Rough figures, taken from calculations and perturbed at random.

The approximate r2SCAN+rVV10 with HSE06 band edges functional places the conduction-band edge of MoTe2 above that of SnSe for MoTe2 on SnSe at about -0.6 eV.
Result for a vertical AlOCl/SnS heterostructure of monolayers, approximate r2SCAN+rVV10 with HSE06 band edges level, conduction-band edge of AlOCl above that of SnS: about 1.72 eV.
Approximate r2SCAN+rVV10 with HSE06 band edges conduction-band edge of PbI2 above that of WSeTe for a vertical PbI2/WSeTe heterostructure of monolayers: -1.38 eV.
Note that the approximate r2SCAN+rVV10 with HSE06 band edges conduction-band edge of MoSTe above that of MoTeSe for a vertical MoSTe/MoTeSe heterostructure of monolayers is about 0.60 eV.
For a vertical CaFI/arsenene heterostructure of monolayers, approximate r2SCAN+rVV10 with HSE06 band edges gives the conduction-band edge of CaFI above that of arsenene as 2.2 eV.
Checked the approximate r2SCAN+rVV10 with HSE06 band edges conduction-band edge of In2Se3-oct above that of GaTe for a vertical In2Se3-oct/GaTe heterostructure of monolayers and got about -1.7 eV.
The approximate r2SCAN+rVV10 with HSE06 band edges conduction-band edge of SnS2 above that of HfS2 for a vertical SnS2/HfS2 heterostructure of monolayers is 0.26 eV.
The approximate r2SCAN+rVV10 with HSE06 band edges number for the conduction-band edge of BiOCl above that of WSSe of a vertical BiOCl/WSSe heterostructure of monolayers is -1.4 eV.
Approximate r2SCAN+rVV10 with HSE06 band edges predicts the conduction-band edge of YOBr above that of BiOCl for YOBr on BiOCl to be about 2.58 eV.
For a vertical TiNBr/Bi2Te2Se heterostructure of monolayers (remark: unreliable, as it has next to no gap), we find the approximate r2SCAN+rVV10 with HSE06 band edges conduction-band edge of TiNBr above that of Bi2Te2Se to be -0.3 eV.
Modelling a vertical PtSTe/MoTe2 heterostructure of monolayers with approximate r2SCAN+rVV10 with HSE06 band edges, one finds that the conduction-band edge of PtSTe above that of MoTe2 is -0.1 eV.
